Surrogate-model predictions

When one P atom in place of a host Si atom immediately neighbouring the C vacancy in 3C-SiC (space group F-43m) is calculated with surrogate HSE06 (remark: shallow levels aren't counted), the energy of the +3/+2 transition above the valence band top is 0.74 eV.
When P on the Al site next to Ta replacing an Al atom in theta-Al2O3 is calculated with ML-HSE06 (remark: shallow levels aren't counted), the transition level above valence band (0/-1) is 5.43 eV.
We ran estimated HSE06 on an extra Li atom between lattice sites in the first coordination shell of Ta at a site normally held by Hf in monoclinic HfO2 (remark: shallow levels aren't counted) and found that its position of the +1/0 level above the VBM is 4.78 eV.
When a complex of substitutional Re on the Ga sublattice and a missing N atom in wurtzite GaN is calculated with ML-predicted HSE06, the binding energy (positive if they attract) (Fermi level at the valence band's top) is -2.12 eV.
When Hf on Al's site next to Mn on Al's site in 2H-AlN is calculated with surrogate HSE06, the neutral binding energy is 3.4 eV.